CdZnS2 in P-4m2, S on Cd's site, in the growth that favours it most | ML-r2SCAN+rVV10 with HSE06 band edges (remark: further charges may be stable) | E_f(q = +2, EF = E_VBM): 1.23 eV